Estimated by a model fitted to DFT

We ran ML-predicted r2SCAN+rVV10 on Cmcm YGe3(010) on P-6m2 NbN(10-10) and found that its work of separation is 2.72 J/m².
We ran ML-predicted r2SCAN+rVV10 on a film of ZnSe(111)A (F-43m) on ZrSe2(0001) (P-3m1) and found that its work of separation is 0.37 J/m².
We ran ML-predicted r2SCAN+rVV10 on a film of Ir2Si(100) (Pnma) on SrTl(110) (Pm-3m) and found that its work of separation is 2.94 J/m².
We ran ML-predicted r2SCAN+rVV10 on a film of ZnRh2O4(100) (Fd-3m) on Ba2CaWO6(110) (I4/m) and found that its work of separation is 2.27 J/m².
When a film of YB4(100) (P4/mbm) on NaBr(100) (Fm-3m) is calculated with ML-predicted r2SCAN+rVV10 (remark: this method failed a lab check: work of separation), the work of separation is 0.72 J/m².
When a film of TiO(20-1) (C2/m) on Mo2N(101) (I4_1/amd) is calculated with ML-predicted r2SCAN+rVV10, the work of separation is 3.06 J/m².
When a film of Li(110) (Im-3m) on Ir(100) (Fm-3m) is calculated with ML-predicted r2SCAN+rVV10, the work of separation is 3.87 J/m².
When a film of Mo3Ge(110) (Pm-3n) on ScNi2(110) (Fd-3m) is calculated with ML-predicted r2SCAN+rVV10, the work of separation is 5.84 J/m².